ML estimates:

Na2AlCrO4 (P2/m) / ML-r2SCAN+U+rVV10 / electron effective mass: 2.14 m_0
TlHgScS3 (Cmcm) / ML-DFT (r2SCAN) / electron effective mass: 0.67 m_0